| Formula | Space group | Functional | Elastic constant C11 [GPa] |
|---|---|---|---|
| Mg4CdSe5 | P3m1 | ML-r²SCAN | 73 |
| AgZnRhIr | I-4m2 | ML-r²SCAN | 262 |
| KSb(SeO4)2 | P212121 | ML-r²SCAN | 48 |
| Ru2Al3Si2 | R3m | ML-r²SCAN | 288 |
| Al3Mo7N12 | P312 | ML-r²SCAN | 613 |
| ScZrIn2 | P4/mmm | ML-r²SCAN | 140 |
| W3Ta8 | C2/m | ML-r²SCAN | 342 |
| BaYNi4P4 | P4/mmm | ML-r²SCAN | 212 |
| SrPt | Cmcm | ML-r²SCAN | 90 |
| Sc3ZrRu4 | I4_1/a | ML-r²SCAN | 290 |
| PdSiBi2 | P-3m1 | ML-r²SCAN | 110 |
| Rh2Na | Immm | ML-r²SCAN | 224 |
| YZrPd4Al2 | P-6m2 | ML-r²SCAN | 204 |
| Ti2V3Ru | P63/mmc | ML-r²SCAN | 282 |
| Y2Fe2In | P4/mbm | ML-r²SCAN | 112 |
| Rh2VIn | I4/mmm | ML-r²SCAN | 265 |
| NiCu4P2 | P4/mmm | ML-r²SCAN | 229 |
| ZrNb2As | Cmcm | ML-r²SCAN | 265 |
| K2Hf10Ir6Pd3Pt4 | C2/m | ML-r²SCAN | 175 |
| Na3RhF6 | P2_1/c | ML-r²SCAN | 80 |
| MoFeSnO4 | P4_122 | ML-r²SCAN+U | 187 |
| PrAgP2 | Pnma | ML-r²SCAN | 143 |
| Sr2Cu4P5Pd2 | I4/mmm | ML-r²SCAN | 187 |
| Lu5GeS5 | C2/m | ML-r²SCAN | 168 |
| Na4Li6Al2Ga2Ni5O16 | P-3 | ML-r²SCAN+U | 282 |
| Ti2Co3Ge | P6_3/mmc | ML-r²SCAN | 321 |
| La3LiO6 | P2/m | ML-r²SCAN | 171 |
| Bi5C4O | Immm | ML-r²SCAN | 171 |
| Y4Pt4Ga | C2/m | ML-r²SCAN | 145 |
| BaMgZn3S5 | Pm | ML-r²SCAN | 98 |
| CuMn2F8 | C2/m | ML-r²SCAN+rVV10 | 154 |
| Sr2Au4Zn3Al | P-4m2 | ML-r²SCAN | 102 |